Values estimated by a neural network for real and hypothetical materials (not simulated directly)

[ML-r²SCAN+rVV10 and r²SCAN] monoclinic Sr3Te2Se [Cc]: highest thickness coupling coefficient k_t² = 0.75 %
[ML-r²SCAN+rVV10 and r²SCAN] orthorhombic CdCaSrSbP [Cmc21]: highest thickness coupling coefficient k_t² = 1.45 %
[ML-r2SCAN] orthorhombic Al2Rb2Si3O10 [Fdd2]: highest thickness coupling coefficient k_t² = 5.80 %
[ML-r²SCAN+rVV10 and r²SCAN] tetragonal GaBe2LiTe4 [I-42m]: highest thickness coupling coefficient k_t² = 0.20 %
[ML-r²SCAN+U and HSE06] tetragonal TiCaCrO6 [P42nm]: highest thickness coupling coefficient k_t² = 1.65 %
[ML-r2SCAN] ZnCdS2 [Pmc21]: highest thickness coupling coefficient k_t² = 1.26 %
[ML-r²SCAN+rVV10 and r²SCAN] orthorhombic Ga3In2As3S3 [Pmm2]: highest thickness coupling coefficient k_t² = 1.06 %
[ML-r2SCAN] monoclinic ordered Mg0.5Hg0.5Te [Cm]: highest thickness coupling coefficient k_t² = 0.32 %
[ML-r²SCAN+rVV10 and r²SCAN] orthorhombic Al5Sb3Te3 [Pmm2]: highest thickness coupling coefficient k_t² = 0.27 %
[ML-r²SCAN and PBEsol+U] Ag4MnGe2S7 [C2]: highest thickness coupling coefficient k_t² = 1.31 %
[ML-r²SCAN+rVV10 and r²SCAN] orthorhombic LaKSiS4 [P212121]: highest thickness coupling coefficient k_t² = 0.22 %
[ML-r2SCAN] MgZnS2 [P-4m2]: highest thickness coupling coefficient k_t² = 0.86 %